Machine-learning estimates, not calculations

The complex formed by potassium incorporated on the germanium sublattice and scandium incorporated on the germanium sublattice (KGe–ScGe) in zincblende Si₀.₅Ge₀.₅ (ordered alloy) was studied in ML-estimated HSE06 (remark: shallow levels aren't counted), where its (−/2−) defect level above the top of the valence band equals 0.72 eV.

Within ML-estimated HSE06, the complex formed by bromine incorporated on the nitrogen sublattice and iodine incorporated on the nitrogen sublattice (BrN–IN) in wurtzite gallium mononitride (remark: shallow levels aren't counted) is found to have a (4+/2+) defect level above the top of the valence band of 2.21 eV.

The complex formed by rhenium incorporated on the hafnium sublattice and copper in an interstitial position (Re_Hf–Cuᵢ) in baddeleyite-type hafnium(IV) oxide was studied in ML-predicted HSE06 (remark: shallow levels aren't counted), where its (4+/3+) defect level above the top of the valence band equals 1.87 eV.

Within ML-HSE06, C on O's site next to P on Hf's site in HfZrO4 [Pc] (an ordered alloy) (remark: shallow levels aren't counted) is found to have a (5+/3+) defect level above the top of the valence band of 2.64 eV.

Within ML-predicted HSE06, the complex formed by calcium incorporated on the tungsten sublattice and calcium incorporated on the tungsten sublattice (CaW–CaW) in tungstenite (tungsten(IV) sulfide) [P6₃/mmc] (remark: shallow levels aren't counted) is found to have a (0/−) defect level above the top of the valence band of 0.65 eV.

Within estimated HSE06, B on Si's site next to Sb on C's site in 4H-SiC [P63mc] (remark: shallow levels aren't counted) is found to have a (2+/+) defect level above the top of the valence band of 0.13 eV.

Within ML-predicted HSE06, the complex formed by tellurium incorporated on the oxygen sublattice and an aluminum vacancy defect (TeO–VAl) in alpha-aluminum(III) oxide [R3̄c] (remark: shallow levels aren't counted) is found to have a (+/−) defect level above the top of the valence band of 2.65 eV.

The complex formed by titanium incorporated on the gallium sublattice and beryllium in an interstitial position (Ti_Ga–Beᵢ) in beta-gallium sesquioxide was studied in ML-predicted HSE06 (remark: shallow levels aren't counted), where its (3+/2+) defect level above the top of the valence band equals 2.74 eV.